Approximate values from a learned model for possibly hypothetical materials

When ML InSe supported on HfN(100) is calculated with ML-r2SCAN+rVV10 with HSE06 band edges (remark: this method failed a lab check), the n-SBH is 0.43 eV.